At the ML-hybrid DFT (HSE06) level, Ca25Pb2PoS26 (space group No. 115) shows a clamped-ion dielectric permittivity ε(∞) of 5.19. At the ML-hybrid DFT (HSE06) level, Hf2O9SiZn3 (space group No. 2) shows a clamped-ion dielectric permittivity ε(∞) of 3.55.